Predictions of a model fitted to DFT for real and hypothetical materials (not calculations)

We ran ML-r2SCANh on Ra3CaO4 in No. 221 and found that its high-frequency dielectric constant is 3.9.
We ran ML-r2SCAN meta-GGA on H5C4SN3O in No. 11 and found that its electronic contribution to the dielectric constant from r2SCAN is 3.0.
When Sr2Mg3F10 in No. 12 is calculated with ML-r2SCAN meta-GGA, the high-frequency dielectric constant is 2.1.
When CsAgF5 in Immm is calculated with ML-r2SCAN meta-GGA, the electronic contribution to the dielectric constant from r2SCAN is 6.9.
When Rb2Cd(CO3)2 in No. 2 is calculated with ML-HSE06 hybrid DFT, the high-frequency dielectric constant is 2.5.
When In3AsS6 in C2/m is calculated with ML-r2SCAN and r2SCAN+rVV10, the high-frequency dielectric constant is 8.
When Ba2TiTe7S3 in No. 82 is calculated with ML-HSE06 hybrid DFT, the high-frequency dielectric constant is 10.
When Ba3InCl3F6 in No. 176 is calculated with ML-r2SCAN meta-GGA, the high-frequency dielectric constant is 2.7.